Machine-learning estimates, not calculations

monoclinic hafnium oxide, defect pair of boron on the hafnium site and strontium on the hafnium site / surrogate HSE06 (remark: shallow levels aren't counted) / (0/-) CTL below the CBM: 4.84 eV
α-SnO [P4/nmm], Lu on Sn's site next to a vacancy of O / ML-estimated HSE06 / pairing energy (positive = bound) for neutral pair from neutral constituents: 0.5 eV
hexagonal La2O3 [P-3m1], In on La's site next to interstitial Mn / ML-predicted HSE06 / pairing energy (positive = bound) for (In_{La}-Mn_{i})^{-} formed from In_{La}^{0} + Mn_{i}^{-}: 0.72 eV
zinc blende indium phosphide, defect pair of carbon on the phosphorus site and the chlorine interstitial / ML-predicted HSE06 / pairing energy (positive = bound) for Fermi level at the valence band maximum: 1.05 eV
β-silicon nitride, iron interstitial migration, +3 charge state / ML-estimated HSE06 / migration barrier: 0.38 eV
cubic diamond (carbon), defect pair of a substitutional scandium dopant and the nickel interstitial / ML-HSE06 (remark: shallow levels aren't counted) / (2+/+) CTL above the VBM: 0.06 eV
rhombohedral yttrium oxyfluoride, sulfur interstitial migration, neutral / surrogate r²SCAN / migration barrier: 1.12 eV
rutile tin dioxide, iron interstitial migration, neutral / surrogate r²SCAN / migration barrier: 0.4 eV
rutile germanium dioxide, defect pair of the chlorine interstitial and the potassium interstitial / estimated HSE06 / pairing energy (positive = bound) for (Cl_{i}-K_{i})^{0} formed from Cl_{i}^{-} + K_{i}^{+}: 0.88 eV
cubic boron nitride, defect pair of aluminum on the boron site and the chromium interstitial / ML-predicted HSE06 / pairing energy (positive = bound) for (Al_{B}-Cr_{i})^{-} formed from Al_{B}^{0} + Cr_{i}^{-}: 0.77 eV
diamond-cubic Ge [Fd-3m], interstitial H next to interstitial K / estimated HSE06 (remark: shallow levels aren't counted) / (2+/0) CTL above the VBM: 0.04 eV
m-zirconia, defect pair of magnesium on the zirconium site and the vanadium interstitial / ML-predicted HSE06 / pairing energy (positive = bound) for neutral pair from neutral constituents: 6.18 eV
diamond cubic silicon [Fd-3m, no. 227], defect pair of the cobalt interstitial and the iron interstitial / ML-HSE06 / pairing energy (positive = bound) for Fermi level in the middle of the gap: 0.12 eV
cubic indium oxide, defect pair of iodine on the oxygen site and phosphorus on the oxygen site / estimated HSE06 / pairing energy (positive = bound) for (I_{O}-P_{O})^{2+} formed from I_{O}^{+} + P_{O}^{+}: 0.23 eV
cubic scandium oxide [Ia-3, no. 206], defect pair of nitrogen on the oxygen site and strontium on the scandium site / estimated HSE06 (remark: shallow levels aren't counted) / (4+/3+) CTL above the VBM: 0.28 eV
theta-alumina, defect pair of lutetium on the aluminum site and titanium on the aluminum site / ML-predicted HSE06 / pairing energy (positive = bound) for Fermi level in the middle of the gap: 0.12 eV
ZnO [P63mc], Mn migration by the vacancy mechanism, wurtzite, on Zn's site, paired with a vacancy of Zn, charge +3 / ML-estimated HSE06 / migration barrier: 2.01 eV
4H-silicon carbide [P63mc, no. 186], defect pair of nitrogen on the carbon site and antimony on the silicon site / ML-predicted HSE06 (remark: shallow levels aren't counted) / (2+/+) CTL above the VBM: 2.16 eV
bulk 2H-molybdenum disulfide, lutetium interstitial migration, +1 charge state / surrogate r²SCAN / migration barrier: 1.55 eV
sinoite (disilicon dinitride oxide), defect pair of sulfur on the oxygen site and strontium on the silicon site / estimated HSE06 (remark: shallow levels aren't counted) / (0/-) CTL below the CBM: 4.04 eV
alpha-quartz SiO2 [P3221], Be on Si's site next to C on Si's site / ML-estimated HSE06 / pairing energy (positive = bound) for neutral pair from neutral constituents: 1.17 eV
ZB gallium arsenide, defect pair of antisite gallium on the arsenic sublattice and potassium on the gallium site / ML-predicted HSE06 / pairing energy (positive = bound) for (Ga_{As}-K_{Ga})^{2-} formed from Ga_{As}^{-} + K_{Ga}^{-}: 0.64 eV
InGaZnO4 [P2/m], La on Zn's site next to a vacancy of Zn, an ordered alloy / surrogate HSE06 (remark: shallow levels aren't counted) / (+/-) CTL above the VBM: 0.91 eV
w-aluminum nitride, defect pair of a vacant aluminum site and the manganese interstitial / ML-estimated HSE06 (remark: shallow levels aren't counted) / (-/2-) CTL above the VBM: 3.34 eV